| formula | space group | case | method | remark | result |
|---|---|---|---|---|---|
| In4IrLa5 | No. 123 | - | ML-r2SCAN meta-GGA | - | rms Fermi velocity 4.38 ×10⁵ m/s |
| Pt2Mg5Y | No. 71 | - | ML-r2SCAN meta-GGA | - | interband ε2 (1.25 eV) 25.8 |
| Bi2CaK2Cs5As | No. 187 | - | ML-r2SCAN+rVV10 shifted to the HSE06 gap | - | refractive index at 589 nm 2.93 |
| a-Y14.7Ta12Si4Nb2.7O66.7 | - | - | ML-r2SCAN+rVV10 | a learned potential made the glass | mean coordination of the cations 6.03 |
| Pd6Y2Sb3 | No. 189 | - | ML-r2SCAN meta-GGA | - | daylight through a 10 nm film 26.2 % |
| Ru5ScY4 | No. 123 | - | ML-r2SCAN meta-GGA | - | permittivity at 633 nm (ε1) -0.2 |
| CuNi2Ba | No. 166 | - | ML-r2SCAN meta-GGA | - | largest spin moment within a sphere 0.33 μB |
| H2SeO4 | No. 19 | - | ML-r2SCAN+rVV10 | - | highest phonon frequency 3144 cm-1 |
| GaInCu2Te2Se2 | No. 5 | point defect O_Te | ML-r2SCAN+rVV10 with HSE06 band edges | further charges may be stable | transition level below conduction band (0/-1) 0.01 eV |
| Ru2MgV | No. 123 | - | ML-r2SCAN meta-GGA | - | wavelength (dip in reflectance) 478 nm |
| ZnFeSc2 | No. 64 | - | ML-r2SCAN meta-GGA | - | mean interband ε2 from 800 to 2500 nm 24.1 |
| Pd6NiY | No. 123 | - | ML-r2SCAN meta-GGA | - | rms Fermi velocity 3.05 ×10⁵ m/s |
| CuTi4C2S | No. 187 | - | ML-r2SCAN meta-GGA | - | spin polarisation of current 0 % |
| FrK2Ag3As2 | R-3m | - | ML-r2SCAN+rVV10 | - | cohesive energy with spin-orbit coupling 2.75 eV/atom |
| InYP | No. 62 | neutral point defect v_P, phosphorus chemical potential at its upper limit | ML-r2SCAN meta-GGA | - | change of net moment 0.00 μB |
| AlMg4Te2 | No. 87 | - | ML-r2SCAN meta-GGA | - | elastic constant (C44) 12.8 GPa |
| Rh10Pd7Ni10Cu7 | No. 160 | - | ML-r2SCAN meta-GGA | - | unscreened plasma energy of free electrons 4.75 eV |
| F-43m InAs(110) with a P3121 GaPO4(0001) overlayer | - | - | ML-r2SCAN+rVV10 | - | interface dipole 1.41 eV |
| CuHg3GaO5 | P21 | - | ML-r2SCAN meta-GGA | - | volume 14.9 Å³ per atom |
| AlZn3In3Ga2Se3S9 | C2/m | - | ML-r2SCAN+rVV10 | - | distance to the next conduction band 0.54 eV |
| GeTiO4 | P-421c | - | ML-r2SCAN meta-GGA | - | mean longitudinal polar phonon 84.7 meV |
| Sr3HoLu2RuAu2O9 | C2/c | - | ML-r2SCAN meta-GGA | 4f levels left out | estimated least direct gap slope with log volume 0.76 eV |
| Zr9Ta13MoIr3W14 | Fdd2 | - | ML-r2SCAN meta-GGA | - | unscreened plasma energy of free electrons 4.03 eV |
| Ti3Zr3As | No. 227 | - | ML-r2SCAN meta-GGA | - | states at the Fermi level 0.92 per eV per atom |
| Ru2B3 on β-Ga2O3(001) | - | - | ML-r2SCAN with HSE06 band edges | this method failed a lab check | hole barrier 3.83 eV |
| ReFeTaLaAs3 | No. 6 | - | ML-r2SCAN meta-GGA | - | wavelength (dip in reflectance) 502 nm |
| Cd7ZnTe8N4O28 | No. 15 | - | ML-r2SCAN meta-GGA | - | vibrational free energy (200 K) 50.7 meV/atom |
| Al2PtIn | P4/mmm | - | ML-r2SCAN meta-GGA | probably metallic, and in good metals electrons carry most of the heat | minimum lattice thermal conductivity 0.649 W/(m K) |
| CuZrB | No. 62 | - | ML-r2SCAN meta-GGA | - | volume 12.9 Å³ per atom |
| MgSc3C2 | No. 194 | - | ML-r2SCAN meta-GGA | - | width of hyperbolic range 0.080 eV |
| R-3 BaSnF6(01-12) with a Fm-3m Al(110) overlayer | - | - | ML-r2SCAN+rVV10 | - | shortest distance across 1.80 Å |
| Ti2CoGe | P42/mmc | - | ML-r2SCAN meta-GGA | - | cohesive energy 4.93 eV/atom |